## Sn/In/Ga-doped ZnO glass (11 cation % Sn, 5 cation % In and 5 cation % Ga)
ML-r²SCAN results
remark: a learned potential made the glass
ε<sub>s</sub>: 13.3

## amorphous Sc69Nb31 oxide
ML-r²SCAN results
remark: a learned potential made the glass
ε<sub>s</sub>: 22.9

## gallium-tellurium-selenium-fluorine glass (21 at.% Ga, 22 at.% Te, 32 at.% Se and 25 at.% F)
ML-r²SCAN results
remark: a learned potential made the glass
ε<sub>s</sub>: 17.6

## germanium-arsenic-tellurium-selenium glass (18 at.% Ge, 25 at.% As, 29 at.% Te and 28 at.% Se)
ML-r²SCAN results
remark: a learned potential made the glass
ε<sub>s</sub>: 14.9

## amorphous Ti₀.₆₂B₀.₂₂Al₀.₁₆ON₀.₅₄
ML-r²SCAN results
remark: a learned potential made the glass
ε<sub>s</sub>: 21.3

## Ge-Ta-O glass (cation ratio Ge:Ta = 53:47)
ML-r²SCAN results
remark: a learned potential made the glass
ε<sub>s</sub>: 11.0

## amorphous As20Nb39Te41
ML-r²SCAN results
remark: a learned potential made the glass
ε<sub>s</sub>: 20.7

## Si-Al-Zr-O glass (cation ratio Si:Al:Zr = 67:27:6)
ML-r²SCAN results
remark: a learned potential made the glass
ε<sub>s</sub>: 5.06

## amorphous Sn73Mg27 oxide
ML-r²SCAN results
remark: a learned potential made the glass
ε<sub>s</sub>: 13.8

## amorphous Si80O9Ca7Zr4 oxynitride with 40% N
ML-r²SCAN results
remark: a learned potential made the glass
ε<sub>s</sub>: 6.93

## zirconium-cobalt glass (79 at.% Zr and 21 at.% Co, mass density 2.577 g cm⁻³)
ML-r²SCAN results
remark: a learned potential made the glass
ε<sub>s</sub>: 17.5

## Zr-Hf-La-Ti-O glass (cation ratio Zr:Hf:La:Ti = 27:26:24:23)
ML-r²SCAN results
remark: a learned potential made the glass
ε<sub>s</sub>: 23.3

## amorphous Si62Sr38 oxide
ML-r²SCAN results
remark: a learned potential made the glass
ε<sub>s</sub>: 7.8

## Mg-doped Y<sub>2</sub>O<sub>3</sub> glass (19 cation % Mg)
ML-r²SCAN results
remark: a learned potential made the glass
ε<sub>s</sub>: 17.4

## titanium-silicon glass (6 at.% Ti and 94 at.% Si, mass density 2.267 g cm⁻³)
ML-r²SCAN results
remark: a learned potential made the glass
ε<sub>s</sub>: 17.2

## amorphous Nb78Si22 oxynitride with 49% N
ML-r²SCAN results
remark: a learned potential made the glass
ε<sub>s</sub>: 24.6